# Learned estimates of DFT results for real and hypothetical materials (not simulated directly)

With ML-r2SCAN+U and HSE06, we obtain for CoAsO4 (P21/c) a static dielectric constant of 12.6.